Surrogate-model predictions

YNi2(100) (Fd-3m) deposited on Ti2InN(0001) (P63/mmc) by ML-predicted r2SCAN+rVV10 → work of separation per unit area 3.81 J/m²
MgPd(111) (Pm-3m) deposited on GaP(111)B (F-43m) by ML-predicted r2SCAN+rVV10 (remark: this method failed a lab check: work of separation) → work of separation per unit area 2.42 J/m²